In CdSb2Pd2Ti (I-42d, #122) the ML-estimated transverse sound velocity is 2100 m/s at room temperature.